| Compound | Symmetry | System | Method | Remark | Result |
|---|---|---|---|---|---|
| In0.62Ag0.16Sb0.22 metallic glass | - | - | ML-r2SCAN+rVV10 | a learned potential made the glass | energy of formation ΔE_f 0.06 eV per atom |
| amorphous SiO2/HfO2 with an oxide layer of 75% Dy and 25% Pa | - | - | ML-DFT (r2SCAN) | a learned potential made the glass; this method failed a lab check; the HfO2 is largely crystalline | ΔV_th -0.255 V |
| Ta3N | R-3c, rhombohedral | (11-26) slab | ML-DFT (r2SCAN) | - | surface energy per unit area 2.82 J/m^2 |
| MgGdPO5 | P2_1/c, monoclinic | (10-2) slab | ML-DFT (r2SCAN) | - | E_vac − E_VBM 6.69 eV |
| P-62m Yb3Si5(10-10) on F-43m SiGe(110) | - | - | ML-r2SCAN+rVV10 with HSE06 band edges | this method failed a lab check | Schottky barrier to the conduction band 0.80 eV |
| SrCN2 | I-4m2, tetragonal | Va_N | ML-hybrid DFT (HSE06) | further charges may be stable | (0/+) level relative to the valence band maximum 3.69 eV |
| Ca4SnSe2Te3 | R-3m | interstitial H | an ML model of the study of a defect (r2SCAN, against HSE06's band edges) | further charges may be stable | defect formation energy at mid-gap under the most favorable growth conditions 1.68 eV |
| YMgAlGeO6 | C2, monoclinic | - | ML-DFT (r2SCAN) | - | electronic part of the relative permittivity (ε_el) 3.35 |
| orthorhombic Ca2Ge(011)/tetragonal Cu2ZnGeTe4(001) heterointerface | - | - | ML-r2SCAN+rVV10 with HSE06 band edges | - | VBO (film relative to the substrate) 0.34 eV |
| Ca3PdP2 | Pnma, orthorhombic | - | ML-DFT (r2SCAN) | - | effective mass (holes) 0.49 m_e |
| crystalline HfTi on a-HfO2 | - | - | ML-DFT (r2SCAN) | a learned potential made the glass | work of separation W_sep without relaxation 4.27 J/m^2 |
| BaGaTaO5 | C2/c, monoclinic | (11-1) slab | ML-DFT (r2SCAN) | - | E_vac − E_VBM 5.63 eV |
| Pd(111) on VSi2(11−21) (C40 structure) | - | - | ML-r2SCAN+rVV10 | this method failed a lab check | work of separation 4.31 J/m^2 |
| tetragonal ScVO4(101)/orthorhombic Nd2S3(100) heterointerface | - | - | ML-r2SCAN+rVV10 with HSE06 band edges | 4f levels left out | VBO (film relative to the substrate) -2.34 eV |
| β-In0.5Ga1.5O3/β-In0.25Ga1.75O3 heterostructure, strained to β-AlGaO3 (010) | - | - | an ML model of a dielectric-dependent hybrid + spin-orbit coupling | this method failed a lab check | VBO (first layer relative to the second layer) 0.10 eV |
| I4/mcm Ni2B(101) on Pm-3m NiAl(110) | - | - | ML-r2SCAN+rVV10 | this method failed a lab check | work of separation 3.92 J/m^2 |